Rough figures, taken from calculations and perturbed at random

Task: estimate the approximate r²SCAN result for Al migration by the vacancy mechanism in ZnS (space group F-43m) (zinc-blende, on Zn's site, paired with a vacancy of Zn, charge -1).
Answer: Em (3D) 1.73 eV